{"formula": "AgGaS2 (110) (I-42d)/InGaO3 (11-20) (P6_3/mmc) stack", "xc": "ML-r2SCAN+rVV10 with HSE06 band edges", "valence offset (film less substrate) [eV]": 2.00}
{"formula": "Li (110)–N-ended ε-Fe2N-type Ta2N (11−21) interface", "xc": "ML-r2SCAN+rVV10", "remark": "this method failed a lab check", "work of separation [J/m²]": 2.08}
{"formula": "tetragonal ScIn2Sn", "sg": "P4/mmm", "xc": "ML-r2SCAN", "plasma frequency [eV]": 6.29}
{"formula": "tetragonal MoGaGe", "sg": "P4/nmm", "xc": "ML-PBEsol", "resistivity at 300 K [μΩ cm]": 38.2}
{"formula": "a-ZnSeS (atomic ratio Zn:Se:S = 6:64:30)", "xc": "ML-r2SCAN", "remark": "a learned potential made the glass", "static dielectric constant": 7.37}
{"formula": "Mn2Ga4SiAg2B2Rh2", "sg": "R3m", "xc": "ML-r2SCAN", "estimated band gap [eV]": 0.00}
{"formula": "Ti impurity in Au at T = 550 K", "xc": "ML-r2SCAN", "free energy of segregation to grain boundaries [eV]": -0.14}
{"formula": "a-Al–Hf–O–N (20.2 at.% Al, 17.2 at.% Hf, 58.2 at.% O and 4.4 at.% N)", "xc": "ML-r2SCAN+rVV10", "remark": "a learned potential made the glass", "Young's modulus [GPa]": 158}